Within ML-DFT-r2SCAN, Cs2KTlSn3F14 (space group P-1, #2) (for T = 300 K) is found to have a frequency at 90% cumulative lattice thermal conductivity of 246 cm^-1.

CaMgHf2N4 (space group R-3) was studied in ML-DFT-HSE06, where its estimated SOC-corrected band gap equals 1.7 eV.